Estimates, from a fitted model

# ML-estimated total thermal conductivity [W/(m K)]; ML-estimated volume per atom [Å³]; ML-estimated shear modulus μ [GPa]; ML-estimated temperature of fusion [kelvins]
Si3NiSe4 | 2.73, 21.7, 22.6, 965
LiEuTiSe4 (Pbcm, #57) | 0.96, 23.4, 18.8, 1149
Y6MgCd6Te16 | 0.86, 32.3, 17.1, 1301
Ta3.62Nb1.38Si3 | 20.3, 15.73, 128, 2789
lithium chlorate (LiClO3) | 1.71, 12.67, 15.5, 498
FeSbY | 3.92, 21.4, 41.9, 1757
In4Bi3Se | 8.4, 29.0, 16.2, 526
Co0.97Zn0.03Tc2O8 | 2.55, 14.83, 20.6, 959